Estimated by a model fitted to DFT

polar orthorhombic HfO2 (Pca21), S on O's site next to Te on O's site by ML-HSE06 -> binding energy (attraction positive) for S_O(0) + Te_O(-2) → S_O–Te_O(-2) 0.86 eV
HfZrO4 (Pc), W-on-Hf substitution and the Hf monovacancy on neighbouring sites, an ordered alloy by ML-predicted HSE06 (remark: shallow levels aren't counted) -> +2/+1 thermodynamic level below the CBM 4.54 eV
SiC (F-43m), Zr hopping via vacancies, 3C, on Si's site, paired with a vacancy of Si, charge -1 by estimated r2SCAN -> migration barrier 4.18 eV
Al2O3 (R-3c), N migration by the interstitial mechanism, corundum, charge +1 by ML-r2SCAN -> diffusion barrier 2.7 eV